Surrogate-model predictions for materials that may not exist (not calculations):

crystal; space group; system; method; remark; result
Ir alloyed with Sc (T = 600 K); -; -; ML-r²SCAN; -; free energy of segregation to grain boundaries -0.6 eV
cubic BiRu4Sc3; #229; -; ML-r²SCAN; -; resistivity at 300 K 12 μΩ cm
Cr(110) on Sr-ended SrHfO3(010) (orthorhombic perovskite structure); -; -; ML-r2SCAN+rVV10; this method failed a lab check; work of separation 1.2 J/m²
tetragonal AlZn2CuSe4; #111; (001) facet; an ML model of the study of adsorption in HSE06+D4 (starting from r2SCAN's structures); -; adsorption energy of CO by HSE06+D4 -0.5 eV
orthorhombic Bi2CaBa2; #36; point defect Li_{Ca}; ML-HSE; further charges may be stable; transition level above valence band (0/-1) 0.1 eV
VS2–single-layer GaTe interface; -; -; ML-r2SCAN+rVV10 with HSE06 band edges; this method failed a lab check; electron barrier 1.6 eV
S0.44Ge0.37Si0.19 glass; -; -; ML-r2SCAN+D3; a learned potential made the glass; formation energy -0.2 eV/atom
film of Os(0001) on BaO-terminated cubic perovskite-type BaSnO3(001); -; -; ML-r2SCAN+rVV10 with HSE06 band edges; -; electron barrier -0.1 eV
tetragonal Eu4As2O; #139; -; ML-r2SCAN+rVV10; -; plasma frequency 0.4 eV
LiI(100) with a Mg(0001) overlayer; -; -; ML-r2SCAN+rVV10; this method failed a lab check; work of separation 0.2 J/m²
tetragonal Pt5Ru3Hg6Cd; #141; -; ML-r²SCAN; -; formation energy 0.0 eV per atom
tetragonal GaInAg2Se4; #121; -; ML-HSE; -; electronic permittivity 7.2